Neural-network predictions for real and hypothetical materials:

| crystal | space group | method | estimated band gap E_g [eV] |
|---|---|---|---|
| Cs6Ge2O7 | P2_1/c, No. 14 | ML-HSE06 | 4.57 |
| K2HgSiTe4 | C2/m, No. 12 | ML-HSE06 | 1.52 |
| SrLi2SeTe | I4cm | ML-HSE06 | 3.01 |
| Rb2NaScHgTe3 | F-43m, No. 216 | ML-G0W0 with spin-orbit coupling | 2.83 |
| SrTi2Sb2O | P4/mmm, No. 123 | ML-HSE06 | 0.00 |
| CaBeI4 | P2_1/c, No. 14 | ML-HSE06 | 4.64 |
| Yb48Ni7Te16Ir | P-62m, No. 189 | ML-HSE06 | 0.00 |
| Na2Cr2O7 | P21/c | ML-HSE06 | 4.06 |
| MgZrAs2 | Pmc2_1, No. 26 | ML-HSE06 with spin-orbit coupling | 0.03 |
| Sr4RhTe3 | R-3m, No. 166 | ML-HSE06 | 0.00 |
| RaBa4O5 | P6_3/mmc, No. 194 | ML-HSE06 | 3.53 |
| CuAu5Si | P4/mmm, No. 123 | ML-HSE06 | 0.00 |
| C14H24Cl2N4O10 | P-1, No. 2 | ML-HSE06 | 4.95 |
| Sr2Zn3PbN2F8 | P6_3/mmc, No. 194 | ML-HSE06 | 2.66 |
| SiSe2O8 | P-1 | ML-HSE06 | 5.05 |
| CsCuCdSe2 | Cmme, No. 67 | ML-HSE06 | 2.89 |
| ZnGaInTe3Se | P1, No. 1 | ML-HSE06 | 1.79 |
| La2CeYTi2O10 | Pmn21 | ML-HSE06 | 2.28 |
| Cs2BeVS4 | Fddd | ML-HSE06 | 2.11 |
| SnSi2O6 | P4_2/mnm, No. 136 | ML-GW (G₀W₀@HSE06) | 6.25 |
| NaTlPb2Cl6 | R3, No. 146 | ML-HSE06 | 4.16 |
| Na3Hf3N5 | Cmc2_1, No. 36 | ML-HSE06 | 2.61 |
| Sr3Sc2IrO9 | P-3m1 | ML-HSE06 | 1.61 |
| Sr3TiO5 | P4/ncc, No. 130 | ML-HSE06 | 4.78 |